Fe on Hf's site in HfS2 (R-3m) was studied in ML-HSE06 (remark: further charges may be stable), where its Ec − ε(+/0) equals 1.58 eV.
Within ML-r²SCAN, tetragonal CrSc2Zn (P4/mmm) is found to have an elastic stiffness C66 of 55.5 GPa.
rhombohedral BiNa4S8Y3 (R-3m) was studied in ML-r²SCAN, where its effective mass of holes in the c direction equals 2.85 m_0.
Within ML-r²SCAN, hexagonal Au4PrSn4Tb (P-6) is found to have an ε″ (interband, 0.5 eV) of 74.
Within ML-r²SCAN, orthorhombic Cu16Ir3PtZr4 (Imma) is found to have a SOC-corrected formation energy of -0.28 eV atom⁻¹.
LaMo8Se2O7F49 (P-3m1) was studied in ML-r²SCAN, where its energy offset of the second conduction band from the first equals 0.00 eV.
ScNbS2 (P63/mmc) was studied in ML-r²SCAN, where its atomic volume equals 16.8 Å³/atom.
TiHf2Au6 (C222) was studied in ML-r²SCAN, where its electronic DOS at the Fermi energy equals 0.374 per eV per atom.